Estimates, from a fitted model

ML-estimated dielectric constant:
BaZnSiH2O5 is 9.1
GePbWO6 is 34.5
Y2MgRuO6 is 16.7
CdSiN2 is 10.8
CSe0.4S1.6 is 3.60
NaNdHfO4 is 20.0
Sr2NiGe2O7 is 9.1
BaMgSi2O6 is 8.6